Surrogate-model predictions

- I4/m Ti5Te4(100) on P-3m1 Co2AlSi2(0001): ML-predicted r2SCAN+rVV10 work of separation 0.78 J m-2